Estimates for ideal, clean interfaces

When diniobium carbide (01−12) (anti-CdI2 structure) covered by silver(001) is calculated with ML-predicted r2SCAN+rVV10 (remark: this method has passed no lab check, and failed one on pairs that react), the W_sep is 2.34 J m-2. When copper tantalum sulfide (110) (P-43m) with a silver(110) (Fm-3m) overlayer is calculated with ML-predicted r2SCAN+rVV10 (remark: this method failed a lab check: work of separation), the W_sep is 0.95 J m-2. We ran ML-predicted r2SCAN+rVV10 on lanthanum niobate (22-1) (C2/c) with a ZrPtGe(001) (Pnma) overlayer (remark: this method failed a lab check: work of separation) and found that its W_sep is 1.59 J m-2. We ran ML-predicted r2SCAN+rVV10 on MgCu2(100) (Fd-3m) with a palladium(111) (Fm-3m) overlayer and found that its W_sep is 3.45 J m-2. We ran ML-predicted r2SCAN+rVV10 on calcium chromate (100) (I4_1/amd) with a thorium silicate (100) (I4_1/amd) overlayer and found that its W_sep is 1.46 J m-2. We ran ML-predicted r2SCAN+rVV10 on TiAl-terminated Ti3AlN(111) (antiperovskite structure) covered by calcium(001) (remark: this method has passed no lab check, and failed one on pairs that react) and found that its W_sep is 1.87 J m-2. When molybdenum dioxide (010) (P2_1/c) with a palladium(111) (Fm-3m) overlayer is calculated with ML-predicted r2SCAN+rVV10, the W_sep is 1.75 J m-2. When Pt2Si3(0001) (P6_3/mmc) with a gold(111) (Fm-3m) overlayer is calculated with ML-predicted r2SCAN+rVV10, the W_sep is 2.24 J m-2.